- Ca2In2Ga3 (space group Cmmm): ML-r²SCAN cohesive energy per atom 2.9 eV/atom
- CsLa3F10 (space group Fm-3m): ML-r²SCAN cohesive energy per atom 5.8 eV/atom
- Ga5NiZn4 (space group P4/mmm): ML-r²SCAN cohesive energy per atom 2.5 eV/atom
- NiV2Au (space group P4/nmm): ML-r²SCAN cohesive energy per atom 4.5 eV/atom
- Ti4Ru4Al3 (space group P3m1): ML-r²SCAN cohesive energy per atom 5.7 eV/atom
- AgIn5Se8 (space group P-42m): ML-r²SCAN cohesive energy per atom 3.2 eV/atom
- La12Co5Pt (space group C2/m): ML-r²SCAN+rVV10 cohesive energy per atom 4.7 eV/atom
- MgIn2Pt4Rh6 (space group Pnnm): ML-r²SCAN cohesive energy per atom 5.1 eV/atom
- Na4YCrSe2S5 (space group P-1): ML-r²SCAN cohesive energy per atom 3.7 eV/atom
- Ba7Ir(RhO3)6 (space group R-3): ML-r²SCAN cohesive energy per atom 5.2 eV/atom
- K3Ga3P4O16 (space group Cm): ML-r²SCAN+rVV10 cohesive energy per atom 5.2 eV/atom
- Be2Ta2O7 (space group P-1): ML-r²SCAN cohesive energy per atom 7.0 eV/atom